Estimated by a model fitted to DFT

I4/mmm Bi2O2Se(103) on P-4m2 Ga2AsP(100) [zincblende (110)]; estimated r²SCAN+rVV10; interface separation energy: 0.8 J/m2
P63/mcm Y5Si3(0001) on R-3m B(10-11); estimated r²SCAN+rVV10 (remark: this method failed a lab check: work of separation); interface separation energy: 3.3 J/m2
WTe2(001) (Pmn21) covered by Pt2Si(101) (I4/mmm); estimated r²SCAN+rVV10; interface separation energy: 0.8 J/m2
Pd(111) deposited on LaGaO3(100) (orthorhombic perovskite type); estimated r²SCAN+rVV10 (remark: this method failed a lab check: a work of adhesion's change between two substrates); work of interfacial separation per unit area: 1.4 J/m2